{"compound": "ScVH3", "space_group": "Pm-3m", "method": "ML-DFT-PBEsol", "electron-phonon resistivity at 300 K [μΩ cm]": 25.2}
{"compound": "interface of InxAl1−xAs (x = 0.625) with InxAl1−xP (x = 0.9375) (substrate: In0.25Al0.75As(110))", "method": "ML-HSE06+SOC", "remark": "this method failed a lab check", "conduction band offset of In0.9375Al0.0625P with respect to In0.625Al0.375As [eV]": 0.00}
{"compound": "Si2N2O(010)/Tl(0001) interface", "method": "ML-r2SCAN+rVV10", "remark": "this method failed a lab check", "interface separation energy [J m-2]": 0.92}
{"compound": "Cu2MnHfS4", "space_group": "Pm", "method": "ML-hybrid DFT (HSE06)", "estimated band gap [eV]": 1.60}
{"compound": "D03-ordered Fe3Al(111)/cubic CaO(100)", "method": "ML-r2SCAN+rVV10", "remark": "this method failed a lab check", "work of separation per unit area [J m-2]": 1.44}
{"compound": "Ag", "space_group": "R-3m", "system": "dilute Sr solute", "method": "ML-r2SCAN+rVV10", "dissolution energy from the elemental solute [eV]": 0.17}
{"compound": "TaB2", "space_group": "P6/mmm", "method": "ML-DFT (r2SCAN)", "average linear thermal expansion coefficient at 300 K [10⁻⁶/K]": 7.1}
{"compound": "melt-quenched amorphous 52B2O3·48Ga2O3", "method": "ML-DFT (r2SCAN)", "remark": "a learned potential made the glass", "DC dielectric constant": 7.05}